Machine-learning estimates, not calculations

When the Cu_Al-Ga_Al pair in rhombohedral LaAlO3 is calculated with ML-predicted HSE06 (remark: shallow levels aren't counted), the +1/0 charge-state transition energy above the VBM is 0.43 eV.